# Estimates from a network trained on simulations for materials that may not exist (not first-principles results)

ML-r2SCAN+rVV10 run on zinc-blende ZnTe (110)/hexagonal WS2 (0001) interface (remark: this method failed a lab check) finished: W_sep = 0.21 J/m²
ML-r2SCAN+rVV10 run on β′-TaRu (101)/tetragonal GeO2 (110) interface (remark: this method failed a lab check) finished: W_sep = 2.42 J/m²
ML-r2SCAN+rVV10 run on orthorhombic AuSn4 (110)/orthorhombic Te2SO7 (110) interface (remark: this method failed a lab check) finished: W_sep = 0.53 J/m²
ML-r2SCAN+rVV10 run on hexagonal ZnO (10-10)/tetragonal TaP (001) interface (remark: this method failed a lab check) finished: W_sep = 3.29 J/m²
ML-r2SCAN+rVV10 run on hexagonal Mg (0001)/orthorhombic Ag2BaSnSe4 (001) interface, lattice match 4 (remark: this method failed a lab check) finished: W_sep = 0.92 J/m²
ML-r2SCAN+rVV10 run on α-Al (111)/hexagonal CrSb (0001) interface, lattice match 2 (remark: this method failed a lab check) finished: W_sep = 2.43 J/m²
ML-r2SCAN+rVV10 run on tetragonal LiOH (001)/cubic CsBr (110) interface (remark: this method failed a lab check) finished: W_sep = 0.25 J/m²
ML-r2SCAN+rVV10 run on cubic HfN (100)/tetragonal InGaSb2 (112) [zincblende (110)] interface, lattice match 3 (remark: this method failed a lab check) finished: W_sep = 1.41 J/m²
ML-r2SCAN+rVV10 run on β-Mo2N (001)/monoclinic BiVO4 (010) interface (remark: this method failed a lab check) finished: W_sep = 2.10 J/m²
ML-r2SCAN+rVV10 run on WC-type MoP (10-11)/tetragonal AgAuF4 (101) interface (remark: this method failed a lab check) finished: W_sep = 2.49 J/m²
ML-r2SCAN+rVV10 run on Immm LiC(112) on Cmcm ZrGe2(021) (remark: this method failed a lab check) finished: W_sep = 0.84 J/m²
ML-r2SCAN+rVV10 run on P63/mmc Mg(0001) on P-4m2 AlGaAs2(100) [zincblende (110)] (remark: this method failed a lab check) finished: W_sep = 1.03 J/m²
ML-r2SCAN+rVV10 run on SiC (100) [F-43m]/trigonal SiO2 (10-11) interface, lattice match 2 (remark: this method failed a lab check) finished: W_sep = 3.64 J/m²
ML-r2SCAN+rVV10 run on hexagonal Ru (0001)/orthorhombic Sc2S3 (001) interface (remark: this method failed a lab check) finished: W_sep = 1.78 J/m²
ML-r2SCAN+rVV10 run on Pm-3n V3Sb(110) on P212121 Ag2SiO3(011) (remark: this method failed a lab check) finished: W_sep = 3.90 J/m²
ML-r2SCAN+rVV10 run on body-centered tetragonal In (001)/cubic VH2 (111) interface (remark: this method failed a lab check) finished: W_sep = 1.09 J/m²
ML-r2SCAN+rVV10 run on tetragonal TiAl (001)/monoclinic BiO2 (100) interface (remark: this method failed a lab check) finished: W_sep = 5.92 J/m²
ML-r2SCAN+rVV10 run on P-3m1 SrMg2As2(0001) on P-3m1 CaMg2Sb2(0001) (remark: this method failed a lab check) finished: W_sep = 1.06 J/m²
ML-r2SCAN+rVV10 run on F-43m SiC(110) on I-4 Cu2ZnGeTe4(001) (remark: this method failed a lab check) finished: W_sep = 1.57 J/m²
ML-r2SCAN+rVV10 run on fluorite ThO2 (111)/cubic GaAs (111)A interface, lattice match 2 (remark: this method failed a lab check) finished: W_sep = 1.02 J/m²
ML-r2SCAN+rVV10 run on cubic KZnF3 (110)/tetragonal BaTiO3 (110) interface (remark: this method failed a lab check) finished: W_sep = 2.26 J/m²
ML-r2SCAN+rVV10 run on Im-3 IrP3(100) on R3c Ag3AsS3(11-20) (remark: this method failed a lab check) finished: W_sep = 1.09 J/m²
ML-r2SCAN+rVV10 run on cubic GaP (100)/PbFCl-type BaHCl (001) interface (remark: this method failed a lab check) finished: W_sep = 0.50 J/m²
ML-r2SCAN+rVV10 run on orthorhombic YGe (010)/α-W (100) interface (remark: this method failed a lab check) finished: W_sep = 3.39 J/m²